Within ML-HSE06 + SOC, GaAs/In0.375Al0.4375Ga0.1875P on InP(110) (remark: this method failed a lab check) is found to have a hole barrier from the first layer into the second of 0.61 eV.